These calculated values have been blurred a little, so none is exact

approximate HSE06 predicts that the Zn-Hf pair (Zn<sub>Al</sub>–Hf<sub>Al</sub>) in wurtzite aluminum nitride has a pairing energy for (Hf<sub>Al</sub>–Zn<sub>Al</sub>)<sup>+</sup> from Hf<sub>Al</sub><sup>+</sup> + Zn<sub>Al</sub><sup>0</sup> (energy released on pairing) of 0.19 eV.
approximate HSE06 gives the vacancy-Ga pair (Va<sub>In</sub>–Ga<sub>Zn</sub>) in monoclinic IGZO [P2/m, no. 10] (an ordered alloy) (remark: Ga_Zn–v_In(0) can rearrange into a lower defect; Ga_Zn–v_In can rearrange into a lower defect; the host may rearrange around v_In(0)) a pairing energy for neutral pair from neutral constituents (energy released on pairing) of 1.78 eV.
approximate HSE06 predicts that the vacancy-Ti pair (Va<sub>Hf</sub>–Ti<sub>Hf</sub>) in o-hafnium oxide [Pca2<sub>1</sub>, no. 29] (remark: Ti_Hf–v_Hf(-4) may not be converged; Ti_Hf–v_Hf can rearrange into a lower defect; v_Hf(-4) may not be converged; v_Hf can rearrange into a lower defect) has a pairing energy for (Ti<sub>Hf</sub>–Va<sub>Hf</sub>)<sup>4-</sup> from Ti<sub>Hf</sub><sup>0</sup> + Va<sub>Hf</sub><sup>4-</sup> (energy released on pairing) of 0.6 eV.
approximate HSE06 predicts that the O-O pair (O<sub>N</sub>–O<sub>N</sub>) in hexagonal boron nitride has a pairing energy for (O<sub>N</sub>–O<sub>N</sub>)<sup>-</sup> from O<sub>N</sub><sup>-</sup> + O<sub>N</sub><sup>0</sup> (energy released on pairing) of 2.73 eV.
approximate HSE06 predicts that B on C's site next to O on C's site in 3C-SiC [F-43m] has a pairing energy for Fermi level at the conduction band minimum (energy released on pairing) of 0.73 eV.
approximate HSE06 gives C on Si's site next to Sb on Si's site in diamond cubic Si [Fd-3m] a pairing energy for (C<sub>Si</sub>–Sb<sub>Si</sub>)<sup>-</sup> from C<sub>Si</sub><sup>0</sup> + Sb<sub>Si</sub><sup>+</sup> + 2 e⁻ (energy released on pairing) of 0.27 eV.
approximate HSE06 gives the Ti-F pair (Ti<sub>Zr</sub>–F<sub>O</sub>) in monoclinic zirconia [P2<sub>1</sub>/c, no. 14] a pairing energy for neutral pair from neutral constituents (energy released on pairing) of 1.96 eV.
approximate HSE06 predicts that the F-Al pair (F<sub>O</sub>–Al<sub>Sc</sub>) in cubic scandium oxide [Ia-3, no. 206] has a pairing energy for (Al<sub>Sc</sub>–F<sub>O</sub>)<sup>-</sup> from Al<sub>Sc</sub><sup>0</sup> + F<sub>O</sub><sup>-</sup> (energy released on pairing) of -0.1 eV.
approximate HSE06 predicts that the Sn-Ca pair (Sn<sub>Ga</sub>–Ca<sub>Ga</sub>) in wurtzite gallium nitride [P6<sub>3</sub>mc, no. 186] has a pairing energy for (Ca<sub>Ga</sub>–Sn<sub>Ga</sub>)<sup>0</sup> from Ca<sub>Ga</sub><sup>-</sup> + Sn<sub>Ga</sub><sup>+</sup> (energy released on pairing) of 0.59 eV.